Within ML-r²SCAN, Bi<sub>2</sub>SrO<sub>4</sub> (P4<sub>2</sub>/mbc) is found to have a high-frequency dielectric constant ε<sub>∞</sub> (r2SCAN) of 4.13.
BaMoF6 (P-1) was studied in ML-r2SCAN+U, where its electron effective mass equals 19.2 m_e.
Within ML-r²SCAN, LiMn7Re21C13 (Pmma) is found to have a predicted electronic band gap of 0.00 eV.
Fd-3m Pd<sub>13</sub>Te<sub>3</sub> (110) on top of P4mm PbTiO<sub>3</sub> (100) was studied in ML-r2SCAN+rVV10 with HSE06 band edges (remark: this method failed a lab check), where its barrier height Φ<sub>Bn</sub> equals 0.95 eV.
ScTiP<sub>2</sub> (R-3m) was studied in ML-r2SCAN+rVV10, where its modulus of rigidity equals 85 GPa.
Tl<sub>2</sub>SrSe<sub>2</sub>(102) surface (P4/nmm) was studied in ML-r2SCAN+rVV10, where its ionization potential (IP) equals 4.06 eV.
Within ML-r2SCAN+rVV10, amorphous Al–B–Li–Si–O (27.5 at.% Al, 6.6 at.% B, 4.1 at.% Li, 2.9 at.% Si and 58.9 at.% O) (remark: a learned potential made the glass) is found to have a dens. of 2.78 g cm⁻³.
amorphous GeTe (atomic ratio Ge:Te = 77:23) was studied in ML-r2SCAN+rVV10 (remark: a learned potential made the glass), where its formation energy equals 0.16 eV per atom.
SiGe<sub>2</sub>Se<sub>6</sub> (R3) was studied in ML-HSE, where its electronic contribution to the dielectric constant equals 6.61.
SrZr<sub>x</sub>Ti<sub>1−x</sub>O<sub>3</sub> (x = 0.5)/LaScO<sub>3</sub>, coherently strained to (001)-oriented La<sub>0.5</sub>Bi<sub>0.5</sub>Al<sub>0.5</sub>Sc<sub>0.5</sub>O<sub>3</sub> was studied in an ML model of a dielectric-dependent hybrid+SOC (remark: this method failed a lab check), where its band offset VBM(SrZr<sub>0.5</sub>Ti<sub>0.5</sub>O<sub>3</sub>) − VBM(LaScO<sub>3</sub>) equals -0.24 eV.
Within ML-r2SCAN+rVV10 with HSE06 band edges, 1L-HfS<sub>2</sub> contacted by Ir (110) (remark: this method failed a lab check) is found to have a barrier height Φ<sub>Bn</sub> of 0.60 eV.
Ca<sub>3</sub>NBr<sub>3</sub> (Pm-3m) was studied in ML-r2SCAN and r2SCAN+rVV10, where its electronic contribution to the dielectric constant equals 3.89.
Ni3V2O8 (R-3m) was studied in ML-HSE, where its low-frequency dielectric constant equals 9.4.
Within ML-GGA-PBEsol, La<sub>2</sub>Pt(010) surface (Cmc2<sub>1</sub>) is found to have a vacuum work function of 2.71 eV.
Within ML-r2SCAN+rVV10, amorphous In63W31Sn6 oxide (remark: a learned potential made the glass) is found to have a Young's modulus (Y) of 82 GPa.
Within ML-HSE, silver monofluoride (AgF) (P6<sub>3</sub>/mcm) is found to have an electronic contribution to the dielectric constant of 3.51.